Machine-learning estimates, not calculations

polar orthorhombic hafnium oxide (Pca2<sub>1</sub>, orthorhombic), diffusion of O-site N via O vacancies, q = -1 / estimated r²SCAN / migration barrier 2.82 eV
ZnTe (F-43m), W migration by the interstitial mechanism, zinc-blende, charge 0 / estimated r²SCAN / migration barrier 1.2 eV
ZB indium phosphide, complex of a Ga dopant on a P site and a Sc dopant on an In site / ML-estimated HSE / E<sub>b</sub> for (Ga<sub>P</sub>–Sc<sub>In</sub>) (q = -1) formed from Ga<sub>P</sub> (q = -1) + Sc<sub>In</sub> (q = 0) (positive = bound) 0.13 eV
α-quartz SiO2 (P3221), Ca on Si's site next to interstitial Na / ML-HSE (remark: shallow levels aren't counted) / (-/0) thermodynamic transition level above the valence band edge 2.22 eV
h-boron nitride (P6<sub>3</sub>/mmc, hexagonal), complex of a C dopant on a N site and a Ga dopant on a B site / surrogate HSE / E<sub>b</sub> for (C<sub>N</sub>–Ga<sub>B</sub>) (q = +1) formed from C<sub>N</sub> (q = +1) + Ga<sub>B</sub> (q = 0) (positive = bound) 0.5 eV
ZrSiO4 (I41/amd), In migration by the interstitial mechanism, zircon-type, charge +3 / ML-predicted HSE / migration barrier 0.41 eV
HZO (Pc, monoclinic), complex of a P dopant on a Zr site and an Y dopant on a Zr site, ordered alloy structure / estimated HSE (remark: shallow levels aren't counted) / (4-/2-) thermodynamic transition level above the valence band edge 5.07 eV
rutile titanium dioxide, complex of a Hf dopant on a Ti site and an O-site vacancy / ML-HSE (remark: shallow levels aren't counted) / (+/2+) thermodynamic transition level above the valence band edge 3.11 eV
carbon (Fd-3m, cubic), complex of a substitutional S dopant and the Li interstitial / ML-HSE / E<sub>b</sub> for (S<sub>C</sub>–Li<sub>i</sub>) (q = +1) formed from S<sub>C</sub> (q = 0) + Li<sub>i</sub> (q = +1) (positive = bound) 1.78 eV
hafnon (hafnium silicate), complex of a Be dopant on a Hf site and an O-site vacancy / ML-predicted HSE / E<sub>b</sub> for (Be<sub>Hf</sub>–V<sub>O</sub>) (q = -4) formed from Be<sub>Hf</sub> (q = -2) + V<sub>O</sub> (q = -2) (positive = bound) -1.23 eV
rocksalt magnesium oxide, complex of a Ba dopant on a Mg site and a Mg-on-O antisite / ML-HSE / E<sub>b</sub> for (Ba<sub>Mg</sub>–Mg<sub>O</sub>) (q = -1) formed from Ba<sub>Mg</sub> (q = 0) + Mg<sub>O</sub> (q = -1) (positive = bound) 1.08 eV
LaAlO3 (R-3c), Zr migration by the interstitial mechanism, rhombohedral, charge +2 / estimated r²SCAN / migration barrier 1.69 eV